{"compound": "NaSbTe2", "space_group": "R-3m", "system": "N on Na's site, in the growth that favours it most", "method": "ML-r2SCAN+rVV10 with HSE06 band edges", "remark": "further charges may be stable", "defect formation energy of the 0 charge state for EF at the valence band edge [eV]": 2.84}
{"compound": "GaIn3O6", "space_group": "Ia-3", "system": "substitutional Co on the O site (Co_O), growth conditions giving the lowest defect formation energy", "method": "ML-r2SCAN with HSE06 band edges", "remark": "further charges may be stable", "defect formation energy of the 0 charge state for EF at the valence band edge [eV]": 2.58}
{"compound": "MgSe2O5", "space_group": "Pbcn", "system": "F on O's site, in the growth that favours it most", "method": "ML-r2SCAN with HSE06 band edges", "remark": "further charges may be stable", "defect formation energy of the 0 charge state for EF at the valence band edge [eV]": 1.64}
{"compound": "Ga2Cu2Te3S", "space_group": "C2", "system": "substitutional Mg on the Cu site (Mg_Cu), growth conditions giving the lowest defect formation energy", "method": "ML-r2SCAN+rVV10 with HSE06 band edges", "remark": "further charges may be stable", "defect formation energy of the 0 charge state for EF at the valence band edge [eV]": 1.84}